Machine-learning estimates, not calculations

Fd-3m YPt2(110) on P-4m2 Si3Ge(112) [diamond structure (110)] was studied in estimated r²SCAN+rVV10 (remark: this method failed a lab check: work of separation), where its W_sep equals 2.82 J m-2.